Estimates from a network trained on simulations.

ML-r2SCAN run on BaAgTe2 in P2_1/c finished: conduction-band effective mass = 0.5 m0
ML-r2SCAN run on MgHg4Te5 in I-4m2 finished: conduction-band effective mass = 0.05 m0
ML-r2SCAN+U+rVV10 run on MnNb3(PO4)6 in P1 finished: conduction-band effective mass = 6 m0
ML-r2SCAN+U run on LiPdO2 in C2/m finished: conduction-band effective mass = 1.1 m0
ML-r2SCAN+rVV10 run on C10H8F3PO in P-1 finished: conduction-band effective mass = 6 m0
ML-r2SCAN+rVV10 run on RbBeP in P63/mmc finished: conduction-band effective mass = 0.6 m0
ML-r2SCAN run on BaTiN2 in P4/nmm finished: conduction-band effective mass = 0.4 m0
ML-r2SCAN run on BaIn2F8 in Fmm2 finished: conduction-band effective mass = 0.5 m0
ML-r2SCAN run on La3SiGa5O14 in P321 finished: conduction-band effective mass = 0.5 m0
ML-r2SCAN+rVV10 run on H5N3Cl2O5 in C2/c finished: conduction-band effective mass = 4 m0
ML-r2SCAN+U run on Ba8Mn8O21 in Pm finished: conduction-band effective mass = 8 m0
ML-r2SCAN+rVV10 run on LaBi3O4Br4 in Amm2 finished: conduction-band effective mass = 0.4 m0
ML-r2SCAN+rVV10 run on C10H16Cl5Cu3B4Se2 in C2/c finished: conduction-band effective mass = 2.7 m0
ML-r2SCAN+rVV10 run on C16H12Mn3F2O16 in P-1 finished: conduction-band effective mass = 7 m0
ML-r2SCAN+rVV10 run on SrAuLaTe2Se in Cmcm finished: conduction-band effective mass = 0.6 m0
ML-r2SCAN+rVV10 run on KTlCu2TeO4 in C2/m finished: conduction-band effective mass = 0.8 m0
ML-r2SCAN run on Sr3RhN4 in C2/c finished: conduction-band effective mass = 4 m0
ML-r2SCAN+rVV10 run on Rb2PuScSi3Te4Se9 in P1 finished: conduction-band effective mass = 13 m0
ML-r2SCAN run on Na6Li10CeIn2O13 in Pca2_1 finished: conduction-band effective mass = 21 m0
ML-r2SCAN+rVV10 run on NaYTe2 in R-3m finished: conduction-band effective mass = 0.5 m0
ML-r2SCAN+rVV10 run on H10C4N4ClF in P6_3/m finished: conduction-band effective mass = 3 m0
ML-HSE06 with spin-orbit coupling where it matters, over all directions run on YAl2N3 in Pc finished: conduction-band effective mass = 0.5 m0
ML-r2SCAN+rVV10 run on Rb4In4Te7Se7 in C2/c finished: conduction-band effective mass = 1.0 m0
ML-r2SCAN+U run on Fe2GaVO6 in Pna21 finished: conduction-band effective mass = 11 m0